# ML estimates for known or invented materials (not calculations)

Calculations on P63/mmc Er(0001) on P63mc AlN(0001)A with ML-r²SCAN+rVV10 with HSE06 band edges (remark: this method failed a lab check; 4f levels left out) yield a φ_Bn of 2.85 eV.